Q: What does ML-r2SCAN+rVV10 give for a rhombohedral RbNdO2(0001)/orthorhombic AgCd2GaS4(110) stack, coincidence cell 2?
A: The shortest interatomic distance across the interface is 3.31 angstrom.